# Estimates from a network trained on simulations for known or invented materials (not first-principles results)

When a trigonal MgBr2(0001)/tetragonal MgH2(100) heterostructure is calculated with ML-r2SCAN+rVV10 with HSE06 band edges, the valence offset (film less substrate) is -0.80 eV.
We ran ML-r2SCAN+rVV10 with HSE06 band edges on a trigonal CaMg2Sb2(0001)/rhombohedral GeTe(11-20) heterostructure and found that its valence offset (film less substrate) is 0.15 eV.
We ran ML-r2SCAN+rVV10 with HSE06 band edges on a cubic CuBr(110)/orthorhombic LaYO3(100) heterostructure and found that its valence offset (film less substrate) is 1.85 eV.
When F-43m AlP(100) on P42/mnm SnO2(100) is calculated with ML-r2SCAN+rVV10 with HSE06 band edges, the valence offset (film less substrate) is 2.46 eV.
When Immm Rb2PtS2(001) on 4H SiC(11-20) is calculated with ML-r2SCAN+rVV10 with HSE06 band edges, the valence offset (film less substrate) is 1.69 eV.
We ran ML-r2SCAN+rVV10 with HSE06 band edges on F-43m CdTe(110) on P63mc ZnO(10-10) and found that its valence offset (film less substrate) is 1.55 eV.
We ran ML-r2SCAN+rVV10 with HSE06 band edges on a trigonal CaSb2O6(11-20)/monoclinic MnPS3(001) heterostructure and found that its valence offset (film less substrate) is -2.20 eV.
We ran ML-r2SCAN+rVV10 with HSE06 band edges on a tetragonal MgF2(100)/rhombohedral CaGa2As2(10-14) heterostructure and found that its valence offset (film less substrate) is -7.25 eV.
When Pa-3 PtP2(100) on P-3m1 Ba5Nb4O15(0001) is calculated with ML-r2SCAN+rVV10 with HSE06 band edges, the valence offset (film less substrate) is 1.82 eV.
We ran ML-r2SCAN+rVV10 with HSE06 band edges on a cubic Li2Te(111)/cubic GaAs(110) heterostructure and found that its valence offset (film less substrate) is -0.17 eV.
We ran ML-r2SCAN+rVV10 with HSE06 band edges on a hexagonal K3Sb(0001)/cubic ZnGa2O4(111) heterostructure and found that its valence offset (film less substrate) is 2.69 eV.
We ran ML-r2SCAN+rVV10 with HSE06 band edges on a rhombohedral AlF3(10-14)/trigonal Sm2O2Se(01-11) heterostructure (remark: 4f levels left out) and found that its valence offset (film less substrate) is -6.03 eV.
When a hexagonal CuScO2(10-10)/orthorhombic InGaN2(010) [wurtzite (10-10)] heterostructure is calculated with ML-r2SCAN+rVV10 with HSE06 band edges, the valence offset (film less substrate) is 0.10 eV.
When a SiO2(110) [I-42d]/orthorhombic Ca2Sn(001) heterostructure is calculated with ML-r2SCAN+rVV10 with HSE06 band edges, the valence offset (film less substrate) is -5.98 eV.
When a cubic NaCl(100)/tetragonal AgInSe2(110) heterostructure is calculated with ML-r2SCAN+rVV10 with HSE06 band edges, the valence offset (film less substrate) is -2.59 eV.
We ran ML-r2SCAN+rVV10 with HSE06 band edges on a tetragonal Sr2TiO4(001)/orthorhombic FeP2(010) heterostructure and found that its valence offset (film less substrate) is 0.27 eV.